Task: estimate the ML-r2SCAN+rVV10 result for trigonal Ru2Sb2S (P-3).
Answer: crystal binding energy relative to isolated atoms 4.72 eV/atom